These calculated values have been blurred a little, so none is exact

α-Al2O3, complex of the O vacancy and a vacant O site by approximate HSE06 -> position of the +2/+1 level above the VBM 3.51 eV
wurtzite GaN, complex of calcium at a gallium site and an indium atom occupying a gallium site by approximate HSE06 -> depth of the +1/0 level below the CBM 3.32 eV
baddeleyite-type HfO2, Nb_Hf-Si_Hf complex by approximate HSE06 -> binding energy (positive if they attract) (between neutral defects) 0.41 eV
monoclinic ZrO2, N at an O site beside a Mg_Zr substitution by approximate HSE06 -> binding energy (attraction positive) for Mg_Zr(-2) + N_O(+4) → Mg_Zr–N_O(+2) 3.03 eV